compound	space group	method	result
Sr2Mg(CO3)3	C2/m	ML-DFT-r2SCAN	electronic permittivity by r2SCAN 2.7
Ca2In2O5	P21/c	ML-DFT-HSE06	electronic permittivity 3.7
SrSeF	C2/m	ML-DFT-r2SCAN	electronic permittivity 3.8
LiSrAgSiS4	I-4	ML-DFT-r2SCAN	electronic permittivity 5.0